# Properties predicted by machine learning for possibly hypothetical materials (not simulated directly)

C2H5N4Cl [P21]
functional: ML-r2SCAN+rVV10
estimated band gap: 4.23 eV

Al2Cu5Pt2 [Pmmm]
functional: ML-DFT-r2SCAN
estimated band gap: 0.00 eV

LaZrSb [P4/nmm]
functional: ML-r2SCAN+rVV10
estimated band gap: 0.00 eV

Y2TiGa3 [R-3m]
functional: ML-DFT-r2SCAN
estimated band gap: 0.00 eV

Fr2Be3S4 [Ibam]
functional: ML-DFT-r2SCAN
estimated band gap: 3.66 eV

LaNbGe3 [P63/mmc]
functional: ML-r2SCAN+rVV10
estimated band gap: 0.00 eV

SbSe6IF6 [P2/c]
functional: ML-r2SCAN+rVV10
estimated band gap: 1.61 eV

K2AgLuSb2 [Ibam]
functional: ML-r2SCAN+rVV10
estimated band gap: 1.07 eV

Ca2SbZn4C3 [P-4m2]
functional: ML-DFT-r2SCAN
estimated band gap: 0.00 eV

TlRb2NpF6 [C2/m]
functional: ML-DFT-r2SCAN
estimated band gap: 1.15 eV

AcPdAs2 [I4/mmm]
functional: ML-r2SCAN+rVV10
estimated band gap: 0.00 eV

C16H32Co3N6O16S2 [P-1]
functional: ML-r2SCAN+rVV10
estimated band gap: 1.62 eV

Sn3Ir2Te3 [R-3]
functional: ML-DFT-r2SCAN
estimated band gap: 0.76 eV

Mn4Ge3Al [P4/mmm]
functional: ML-DFT-r2SCAN
estimated band gap: 0.00 eV

Mo6Co5Si7 [Cmcm]
functional: ML-DFT-r2SCAN
estimated band gap: 0.00 eV

K2Sc2Sb2O [I4/mmm]
functional: ML-r2SCAN+rVV10
estimated band gap: 0.00 eV